* (1 1 2)-oriented Ac6SiSe4 surface [I4/mmm, #139]: ML-r2SCAN+rVV10 surface energy 0.77 J/m2
* (1 0 -1)-oriented Ba3Nd4O9 surface [Cc, #9]: ML-r²SCAN surface energy 0.91 J/m2
* Al3Po2Te2 [R-3m, #166]: ML-r²SCAN phonon-limited resistivity at 300 K 55 μΩ cm
* AgNiTiS3 [P21/m, #11]: ML-PBEsol with spin–orbit coupling phonon-limited resistivity at 300 K 136 μΩ cm
* Ni3Sn4/beryllium telluride (001): ML-r²SCAN interface energy 0.87 J/m²
* Ca2BNbO6 [C2/m]: ML-r²SCAN (remark: without LO-TO splitting) top optical phonon 1094 cm-1
* DyNiSb2 [P4/nmm, #129]: ML-r²SCAN energy of formation -0.74 eV/atom
* C10H21Br2N3 [P21]: ML-r2SCAN+rVV10 hole mass 11.0 m_e
* MgMo2O5(SeO3)2 [Cmc21, #36], for T = 300 K: ML-r²SCAN isotopically pure lattice thermal conductivity 1.54 W/(m K)
* (2 0 1)-oriented ordered Ba2.5Sr0.5Ga2 surface [Pbcm, #57]: ML-r²SCAN adsorption energy of O by r2SCAN -2.47 eV
* MgS0.3125Se0.6875/germanium heterojunction, pseudomorphic on GaAs(110): ML-HSE06 with spin–orbit coupling (remark: this method failed a lab check) electron barrier from the first layer into the second -0.39 eV
* (-1 3 1)-oriented Be3CdSn3S13 surface [P1, #1]: ML-r²SCAN adsorption energy of Cl by r2SCAN -0.36 eV
* (1 -1 1)-oriented ScMoSbO6 surface [P-1, #2]: ML-RPBE adsorption energy of H by RPBE -0.19 eV
* Td-MoTe2/gallium selenide monolayer junction: ML-r2SCAN+rVV10 unrelaxed work of separation 0.23 J/m²
* Lu2ZnS4 [Fd-3m, #227]: ML-r²SCAN electronic permittivity by r2SCAN 5.91
* Ni2HfO5 [Cmcm, #63]: ML-r2SCAN+U bulk modulus 159 GPa
* Ca3Bi2Te6 [R-3m, #166]: ML-HSE electronic permittivity 11.0
* Y3Mg13Zn6CoGeRh [Pmmm, #47]: ML-GGA-PBEsol shear modulus 35.2 GPa
* CdBeSe2 [P-4m2]: ML-r²SCAN static permittivity 9.2
* (1 1 0)-oriented Sc4WC4 surface [I4/m, #87]: ML-r²SCAN surface energy 1.76 J/m2
* (0 1 0)-oriented BiAu2TaTe4 surface [Pma2, #28]: ML-r2SCAN+rVV10 surface energy 0.24 J/m2
* MgCeN2 [P3m1, #156]: an ML model of a calculation of effective masses (r2SCAN on HSE06's structure, without spin-orbit coupling) mean hole mass 1.78 mₑ
* Os3Ga [Pm-3m, #221], vacancy-mediated osmium self-diffusion, path: the easiest: ML-r2SCAN on a learned potential's paths migration barrier 2.12 eV
* a-Sr22.1Ba17.7B8.2O52: ML-r2SCAN+rVV10 (remark: a learned potential made the glass) density 4.78 g/cm³